## cubic PdMgF6 in Pm-3n
ML-r²SCAN+U and HSE06 results
ε∞: 2.49

## monoclinic KCa2Cd2Sb3 in Cm
ML-DFT-r2SCAN results
optical dielectric constant calculated with r2SCAN: 10.6

## BaLa4Mg3Ru2O15 in P1
ML-DFT-r2SCAN results
optical dielectric constant calculated with r2SCAN: 5.35

## LiMnH12C10 in Pnma
ML-DFT-r2SCAN results
optical dielectric constant calculated with r2SCAN: 2.95